Neural-network predictions for materials that may not exist:

We ran ML-r²SCAN with HSE06 band edges on a Cl_O center in Au₂CaO₄ [I4₁/a, #88] (remark: further charges may be stable) and found that its transition level above valence band (+1/0) is 2.6 eV.
When a Sᵢ center in indium zinc sulfide (ZnIn₂S₄) [Fd3̄m, #227] is calculated with ML-HSE06 hybrid DFT (remark: further charges may be stable), the transition level above valence band (+1/0) is 0.9 eV.
When a Ba_O center in stannous monofluorophosphate (SnPO₃F) [P2₁/c, #14] is calculated with ML-HSE06 hybrid DFT (remark: further charges may be stable), the transition level above valence band (+1/0) is 2.3 eV.
We ran ML-r²SCAN+rVV10 with HSE06 band edges on Ti on Se's site in CsAs2Se3 [Pnma] (remark: further charges may be stable) and found that its transition level above valence band (+1/0) is 1.1 eV.
We ran ML-HSE06 hybrid DFT on an Y_Hg center in AgGaHg₂S₄ [I4̄2m, #121] (remark: further charges may be stable) and found that its transition level above valence band (+1/0) is 1.2 eV.
We ran ML-HSE06 hybrid DFT on a Cl_Se center in In₆Se₇ [P2₁/m, #11] (remark: further charges may be stable) and found that its transition level above valence band (+1/0) is 0.3 eV.
When Ga on La's site in LaLuO3 [Pnma] is calculated with ML-r²SCAN with HSE06 band edges (remark: further charges may be stable), the transition level above valence band (+1/0) is 0.8 eV.
We ran ML-r²SCAN+rVV10 with HSE06 band edges on a H_N center in N₂PtSe₂ [C2/m, #12] (remark: further charges may be stable) and found that its transition level above valence band (+1/0) is 0.8 eV.